Machine-learning estimates, not calculations

| crystal | functional | remark | interfacial work of separation [J m-2] |
|---|---|---|---|
| film of P4/nmm ZrSiSe(001) on I4/mcm Zr<sub>2</sub>Ni(101) | ML-r²SCAN+rVV10 | - | 1.81 |
| film of R-3m RbLaO<sub>2</sub>(10-14) on Cmcm SnSe(010) | ML-r²SCAN+rVV10 | - | 0.52 |
| film of I4/mcm Zr<sub>2</sub>Ni(110) on P6<sub>3</sub>/mmc Mo<sub>2</sub>GaC(0001) | ML-r²SCAN+rVV10 | - | 4.84 |
| Pm-3m ThRh3(100) on P63mc PbI2(0001) [4H polytype] | ML-r²SCAN+rVV10 | this method failed a lab check: work of separation | 1.52 |
| film of P6<sub>3</sub>/mmc V<sub>2</sub>AlC(0001) on Fm-3m Ir(100) | ML-r²SCAN+rVV10 | - | 6.76 |
| P6/mmm ZrB2(10-11) on Fm-3m ZrC(100) | ML-r²SCAN+rVV10 | - | 2.69 |
| film of P-3m1 Nd<sub>2</sub>O<sub>2</sub>Se(0001) on Pnnm Bi<sub>2</sub>O<sub>2</sub>S(021) | ML-r²SCAN+rVV10 | - | 0.79 |
| film of I4/mcm W<sub>2</sub>B(101) on P4/mmm MnIr(112) | ML-r²SCAN+rVV10 | - | 4.77 |
| I41/amd ZrSiO4(100) on P63mc CdS(10-10) | ML-r²SCAN+rVV10 | - | 0.46 |
| film of P4<sub>2</sub>/mnm RuO<sub>2</sub>(100) on P4<sub>2</sub>/mnm ZnF<sub>2</sub>(100) | ML-r²SCAN+rVV10 | this method failed a lab check: work of separation | 2.2 |
| film of P-3m1 Sc<sub>2</sub>C(01-11) on Im-3m Mo(111) | ML-r²SCAN+rVV10 | - | 3.08 |
| Pm-3m LuPd(100) on Fm-3m LiCl(100) | ML-r²SCAN+rVV10 | this method failed a lab check: work of separation | 0.45 |
| film of Fm-3m YB<sub>12</sub>(111) on P6<sub>3</sub>/mmc ZrNi<sub>3</sub>(0001) | ML-r²SCAN+rVV10 | - | 5.43 |
| Pbca HfO2(010) on Fm-3m NaF(100) | ML-r²SCAN+rVV10 | - | 0.83 |
| film of Pm-3m ScPd<sub>3</sub>(110) on R-3c LaCuO<sub>3</sub>(10-14) | ML-r²SCAN+rVV10 | - | 3.75 |
| film of Pm-3m CoAl(110) on I4<sub>1</sub>/amd Sn(100) | ML-r²SCAN+rVV10 | - | 2.12 |
| film of Pnma SrTa<sub>2</sub>O<sub>6</sub>(100) on P4/nmm CaHBr(001) | ML-r²SCAN+rVV10 | - | 0.34 |
| Na(110)/BeO(10−10) | ML-r²SCAN+rVV10 | this method failed a lab check: a work of adhesion's change between two substrates | 0.39 |
| film of Pm-3m SrTl(110) on Pm-3m TaIr<sub>3</sub>(110) | ML-r²SCAN+rVV10 | - | 3.39 |
| film of Im-3m Fe(110) on Pm-3m HoRh(110) | ML-r²SCAN+rVV10 | - | 3.43 |
| Fm-3m ThN(100) on P42/n Zr3Si(100) | ML-r²SCAN+rVV10 | - | 2.39 |
| film of Fm-3m VN(100) on P6<sub>3</sub>/mmc AuSn(10-10) | ML-r²SCAN+rVV10 | - | 0.89 |
| Ca(111)/Mg-terminated MgB<sub>2</sub>(0001) | ML-r²SCAN+rVV10 | this method has passed no lab check, and failed one on pairs that react | 1.3 |
| film of Cmmm Ta<sub>5</sub>B<sub>6</sub>(010) on C2/m TaTe<sub>2</sub>(20-1) | ML-r²SCAN+rVV10 | - | 1.1 |